C2N3OZr6 (space group C2/m)
functional: ML-DFT-r2SCAN
bulk modulus K: 239 GPa

ordered Hf0.5Zr0.5B2 (space group Immm)
functional: ML-r2SCAN+rVV10
bulk modulus K: 256 GPa

CoCrFe3H10 (space group Pm-3m)
functional: ML-DFT-r2SCAN
bulk modulus K: 150 GPa

AgCr3Ga3Ge2 (space group P-62m)
functional: ML-DFT-r2SCAN
bulk modulus K: 85 GPa

AuCaSn3Sr (space group Fmmm)
functional: ML-DFT-r2SCAN
bulk modulus K: 47.4 GPa

Mn4Ti2Y (space group Immm)
functional: ML-DFT-r2SCAN
bulk modulus K: 67 GPa

Li2CuTiO4 (space group C2/c)
functional: ML-r2SCAN+U
bulk modulus K: 125 GPa

Cu15O64Sr40Y (space group I-4m2)
functional: ML-r2SCAN+U
bulk modulus K: 103 GPa

In4RhYb (space group Pmma)
functional: ML-DFT-r2SCAN
bulk modulus K: 73 GPa

MoO7Pd2Zr (space group C2/m)
functional: ML-r2SCAN+U+rVV10
bulk modulus K: 95 GPa

Bi2CoFeS6 (space group P21/m)
functional: ML-DFT-r2SCAN
bulk modulus K: 34.3 GPa

CrNbO7Y (space group P-1)
functional: ML-r2SCAN+rVV10
bulk modulus K: 71 GPa